Surrogate-model predictions

formula	theory	ideal work of separation (W_sep) [J m-2]
P4_2/mnm MnF2(110)/F-43m ScPtSb(110)	ML-r²SCAN+rVV10	1.05